ML-HSE06 predicts that a S monovacancy (V_S) in CaHg₃Mg₈S₁₂ [P1, no. 1] (remark: further charges may be stable) has a (0/-1) acceptor level above the valence band of 2.99 eV.